# Machine-learning estimates for real and hypothetical materials

ML-r2SCAN with hybrid band edges gives the amorphous B0.6Sm0.4O1.5/4H-SiC interface (remark: a learned potential made the glass; this method failed a lab check; 4f levels left out) a conduction band offset (CBO, B0.6Sm0.4O1.5 minus 4H-SiC) of 1.60 eV.
ML-r2SCAN with hybrid band edges predicts that the amorphous La0.6Zn0.4O1.3/InGaP2 interface (remark: a learned potential made the glass; this method failed a lab check) has a conduction band offset (CBO, La0.6Zn0.4O1.3 minus InGaP2) of 1.19 eV.
ML-r2SCAN with hybrid band edges gives the amorphous Dy0.7La0.3O1.5/Si interface (remark: a learned potential made the glass; this method failed a lab check; 4f levels left out) a conduction band offset (CBO, Dy0.7La0.3O1.5 minus Si) of 1.62 eV.
ML-r2SCAN with hybrid band edges gives the amorphous Ta0.7Sm0.3O2.2/GaN interface (remark: a learned potential made the glass; this method failed a lab check; 4f levels left out) a conduction band offset (CBO, Ta0.7Sm0.3O2.2 minus GaN) of 1.53 eV.
ML-r2SCAN with hybrid band edges predicts that the amorphous Ho0.6Ca0.4O1.3/GaN interface (remark: a learned potential made the glass; this method failed a lab check; 4f levels left out) has a conduction band offset (CBO, Ho0.6Ca0.4O1.3 minus GaN) of 1.27 eV.
ML-r2SCAN with hybrid band edges predicts that the amorphous Ta0.9La0.1O2.4/4H-SiC interface (remark: a learned potential made the glass; this method failed a lab check) has a conduction band offset (CBO, Ta0.9La0.1O2.4 minus 4H-SiC) of 0.37 eV.
ML-r2SCAN with hybrid band edges predicts that the amorphous Al0.6Mg0.4O1.3/GaN interface (remark: a learned potential made the glass; this method failed a lab check) has a conduction band offset (CBO, Al0.6Mg0.4O1.3 minus GaN) of 2.02 eV.
ML-r2SCAN with hybrid band edges gives the amorphous Si0.5La0.5O1.27N0.32/GaN interface (remark: a learned potential made the glass; this method failed a lab check) a conduction band offset (CBO, Si0.5La0.5O1.27N0.32 minus GaN) of 2.27 eV.
ML-r2SCAN with hybrid band edges gives amorphous Sr0.8Mg0.2O1 on Ge7Sn (remark: a learned potential made the glass; this method failed a lab check) a conduction band offset (CBO, Sr0.8Mg0.2O1 minus Ge7Sn) of 2.36 eV.
ML-r2SCAN with hybrid band edges gives the amorphous ZrO2/In2AsP interface (remark: a learned potential made the glass; this method failed a lab check) a conduction band offset (CBO, ZrO2 minus In2AsP) of 2.44 eV.
ML-r2SCAN with hybrid band edges predicts that amorphous La0.6Ga0.4O0.91N0.39 on InP (remark: a learned potential made the glass; this method failed a lab check) has a conduction band offset (CBO, La0.6Ga0.4O0.91N0.39 minus InP) of 1.69 eV.
ML-r2SCAN with hybrid band edges gives amorphous Si0.9Al0.1N1.3 on monolayer WSe2 (remark: a learned potential made the glass; this method failed a lab check) a conduction band offset (CBO, Si0.9Al0.1N1.3 minus WSe2) of 1.20 eV.
ML-r2SCAN with hybrid band edges predicts that amorphous Si0.6Al0.4O1.8 on InAs (remark: a learned potential made the glass; this method failed a lab check) has a conduction band offset (CBO, Si0.6Al0.4O1.8 minus InAs) of 4.83 eV.
ML-r2SCAN with hybrid band edges gives the amorphous Nb0.7Ti0.3O2.35/Ga2AsP interface (remark: a learned potential made the glass; this method failed a lab check) a conduction band offset (CBO, Nb0.7Ti0.3O2.35 minus Ga2AsP) of 0.15 eV.
ML-r2SCAN with hybrid band edges gives the amorphous Hf2Sc2O7/InSb interface (remark: a learned potential made the glass; this method failed a lab check) a conduction band offset (CBO, Hf2Sc2O7 minus InSb) of 3.25 eV.
ML-r2SCAN with hybrid band edges gives the amorphous Dy2Zr2O7/Si interface (remark: a learned potential made the glass; this method failed a lab check; 4f levels left out) a conduction band offset (CBO, Dy2Zr2O7 minus Si) of 1.48 eV.
ML-r2SCAN with hybrid band edges predicts that the amorphous Ta0.7Zn0.3O1.25N0.53/MoS2 monolayer interface (remark: a learned potential made the glass; this method failed a lab check) has a conduction band offset (CBO, Ta0.7Zn0.3O1.25N0.53 minus MoS2) of 1.07 eV.
ML-r2SCAN with hybrid band edges gives the amorphous Tb0.6B0.4O1.5/GaN interface (remark: a learned potential made the glass; this method failed a lab check; 4f levels left out) a conduction band offset (CBO, Tb0.6B0.4O1.5 minus GaN) of 2.41 eV.
ML-r2SCAN with hybrid band edges predicts that amorphous Ta0.9Y0.1O2.06N0.23 on 4H-SiC (remark: a learned potential made the glass; this method failed a lab check) has a conduction band offset (CBO, Ta0.9Y0.1O2.06N0.23 minus 4H-SiC) of 0.11 eV.
ML-r2SCAN with hybrid band edges predicts that the amorphous Hf0.6Nb0.4O2.2/InP interface (remark: a learned potential made the glass; this method failed a lab check) has a conduction band offset (CBO, Hf0.6Nb0.4O2.2 minus InP) of 1.76 eV.
ML-r2SCAN with hybrid band edges gives the amorphous LaTaO4/GaSb interface (remark: a learned potential made the glass; this method failed a lab check) a conduction band offset (CBO, LaTaO4 minus GaSb) of 2.06 eV.
ML-r2SCAN with hybrid band edges gives the amorphous SixZr1−xO2 (x = 0.8)/MoS2 monolayer interface (remark: a learned potential made the glass; this method failed a lab check) a conduction band offset (CBO, Si0.8Zr0.2O2 minus MoS2) of 2.81 eV.
ML-r2SCAN with hybrid band edges gives the amorphous Tm0.7P0.3O1.8/4H-SiC interface (remark: a learned potential made the glass; this method failed a lab check; 4f levels left out) a conduction band offset (CBO, Tm0.7P0.3O1.8 minus 4H-SiC) of 1.62 eV.
ML-r2SCAN with hybrid band edges predicts that the amorphous La0.8P0.2O1.7/GaN interface (remark: a learned potential made the glass; this method failed a lab check) has a conduction band offset (CBO, La0.8P0.2O1.7 minus GaN) of 2.36 eV.